Estimated by a model fitted to DFT

AlB2-type YSi2(10-11)/GaGeTe(0001) was studied in ML-r²SCAN+rVV10 (remark: this method failed a lab check: work of separation), where its work of interfacial separation equals 0.31 J/m².
Within ML-r²SCAN+rVV10, AuSn(10-11)/Ti4O5(100) is found to have a work of interfacial separation of 2.13 J/m².
Au(111)/NdGa2(10-12) was studied in ML-r²SCAN+rVV10, where its work of interfacial separation equals 2.43 J/m².
RuO2(100)/CuPN2(101) was studied in ML-r²SCAN+rVV10 (remark: this method failed a lab check: work of separation), where its work of interfacial separation equals 2.47 J/m².
Within ML-r²SCAN+rVV10, InGaAs2(100) [zincblende (110)]/NaAlF4(010) is found to have a work of interfacial separation of 0.21 J/m².
TaB2(0001)/Cr2O3(01-12) was studied in ML-r²SCAN+rVV10 (remark: this method failed a lab check: work of separation), where its work of interfacial separation equals 3.28 J/m².
R-3m PtTe(0001) on P63/mmc Ti2AlN(0001) was studied in ML-r²SCAN+rVV10, where its work of interfacial separation equals 2.67 J/m².
Within ML-r²SCAN+rVV10, PtSn(10-10)/ThO2(110) (remark: this method failed a lab check: work of separation) is found to have a work of interfacial separation of 1.6 J/m².
Within ML-r²SCAN+rVV10, Zr2Si(001)/Li(110) is found to have a work of interfacial separation of 1.95 J/m².
Within ML-r²SCAN+rVV10, Pd(001) on Sr-ended SrZrO3(010) (remark: this method failed a lab check: a work of adhesion's change between two substrates) is found to have a work of separation (WoS) of 1.3 J/m².
Within ML-r²SCAN+rVV10, Nb(110)/CuInO2(11-20) (remark: this method failed a lab check: work of separation) is found to have a work of interfacial separation of 3.02 J/m².
V(100)/Ni2B(110) was studied in ML-r²SCAN+rVV10, where its work of interfacial separation equals 4.94 J/m².
Within ML-r²SCAN+rVV10, P63/mmc Mg(0001) on R-3 MnTiO3(01-12) (remark: this method failed a lab check: work of separation) is found to have a work of interfacial separation of 1.22 J/m².
Cu2WS4(001)/Cu2ZnSnS4(001) was studied in ML-r²SCAN+rVV10, where its work of interfacial separation equals 0.52 J/m².
Ni3S2(10-11)/CuSe2(101) was studied in ML-r²SCAN+rVV10, where its work of interfacial separation equals 0.9 J/m².
TaNi2(110)/CaWO4(001) was studied in ML-r²SCAN+rVV10 (remark: this method failed a lab check: work of separation), where its work of interfacial separation equals 1.84 J/m².
Within ML-r²SCAN+rVV10, AlSb(100)/CaGa2As2(11-20) is found to have a work of interfacial separation of 1.02 J/m².
Within ML-r²SCAN+rVV10, Pnma Ir2Si(001) on Pm-3m TbHg(100) is found to have a work of interfacial separation of 4.05 J/m².
Pb(001) on PdCoO2(01−12) was studied in ML-r²SCAN+rVV10 (remark: this method has passed no lab check, and failed one on pairs that react), where its work of separation (WoS) equals 1.23 J/m².
Within ML-r²SCAN+rVV10, CaHI(001)/ThO2(111) is found to have a work of interfacial separation of 0.29 J/m².
K2SnCl6(110)/KYS2(0001) was studied in ML-r²SCAN+rVV10, where its work of interfacial separation equals 0.25 J/m².
ThRh3(100)/ThSe2(100) was studied in ML-r²SCAN+rVV10 (remark: this method failed a lab check: work of separation), where its work of interfacial separation equals 2.57 J/m².
Au(111) on Si2N2O(010) was studied in ML-r²SCAN+rVV10 (remark: this method failed its lab check), where its work of separation (WoS) equals 1.23 J/m².
Within ML-r²SCAN+rVV10, Pm-3m VTc(111) on Fd-3m YNi2(100) is found to have a work of interfacial separation of 3.93 J/m².